Calculated results with some random noise added

bixbyite In2O3 in Ia-3, In monovacancy with the Ti_In substitutional defect as its nearest neighbour / approximate HSE06 / binding energy (positive if they attract) (between neutral defects) 1.44 eV
B1 MgO, vacant O site beside an O vacancy / approximate HSE06 / binding energy (attraction positive) for v_O(+1) + v_O(+2) → v_O–v_O(+3) -0.87 eV
4H-SiC, P in place of one Si atom next to the Si vacancy / approximate HSE06 (remark: P_Si–v_Si(+1) can rearrange into a lower defect; P_Si–v_Si can rearrange into a lower defect; v_Si can rearrange into a lower defect) / binding energy for P_Si(+1) + v_Si(0) → P_Si–v_Si(+1) 0.42 eV
cubic GaAs, Zn_Ga-Zn_Ga complex / approximate HSE06 / binding energy (positive if they attract) (Zn_Ga(-1) + Zn_Ga(-1) + h⁺ → Zn_Ga–Zn_Ga(-1)) 0.25 eV
θ-Al2O3, extra, interstitial hydrogen atom paired with a hydrogen atom at an interstitial site / approximate HSE06 / energy released by the reaction H_i(+1) + H_i(+1) → H_i–H_i(+2) -0.41 eV
crystalline InGaZnO4, with Ga and Zn ordered in rows, substitutional Al on the Zn site and the In monovacancy side by side / approximate HSE06 (remark: Al_Zn–v_In can rearrange into a lower defect) / complex binding energy with E_F at the conduction band's bottom 0.6 eV
α-quartz SiO2 in P3221, Hf on the Si site paired with a Cu interstitial / approximate HSE06 / binding energy associated with Hf_Si(0) + Cu_i(+2) → Hf_Si–Cu_i(+2) 0.27 eV
zinc-blende InP, Mg_In-Mg_In pair / approximate HSE06 (remark: the host may rearrange around Mg_In–Mg_In(0)) / charge-conserving binding energy for Mg_In(-1) + Mg_In(-1) + 2 h⁺ → Mg_In–Mg_In(0) -0.3 eV
wurtzite ZnO in P63mc, N on O's site next to N on O's site / approximate HSE06 / binding energy (positive if they attract) (N_O(-1) + N_O(-1) → N_O–N_O(-2)) -0.06 eV
w-AlN, nearest-neighbour pair of a single Be atom replacing Al and C substituting for N / approximate HSE06 / binding energy (positive if they attract) (Be_Al(0) + C_N(0) → Be_Al–C_N(0)) 1.06 eV
β-Ga2O3, beryllium replacing a gallium atom next to fluorine in place of one oxygen atom / approximate HSE06 / stabilization energy of the pair in Be_Ga(-1) + F_O(+1) → Be_Ga–F_O(0) 0.89 eV
polar orthorhombic HfO2, Al_Hf-Sc_Hf pair / approximate HSE06 / equilibrium binding energy at the conduction band's bottom -0.37 eV
Si-I, 1NN complex of Al on the Si sublattice with an extra Si atom between lattice sites / approximate HSE06 (remark: Al_Si–Si_i(+1) has rearranged away from the named sites) / pair binding energy (Al_Si(-1) + Si_i(+2) → Al_Si–Si_i(+1)) 1.88 eV
SiGe, ordered as zinc blende (the real alloy is random), P at a site normally held by Si directly beside Sn at a site normally held by Ge / approximate HSE06 (remark: P_Si–Sn_Ge(+1) can rearrange into a lower defect; P_Si(+1) can rearrange into a lower defect; Sn_Ge(0) can rearrange into a lower defect) / binding energy evaluated at the valence band's top -0.07 eV
monoclinic ZrO2, yttrium in place of one zirconium atom beside a carbon atom occupying an oxygen site / approximate HSE06 / binding energy (positive if they attract) (C_O(+1) + Y_Zr(-1) → C_O–Y_Zr(0)) 0.34 eV
HfZrO4 in Pc, Al_Hf-N_O complex, an ordered alloy / approximate HSE06 (remark: Al_Hf–N_O(+4) has rearranged away from the named sites; the host may rearrange around N_O(+5); N_O(+5) may not be converged) / binding energy for Al_Hf(-1) + N_O(+5) → Al_Hf–N_O(+4) 2.95 eV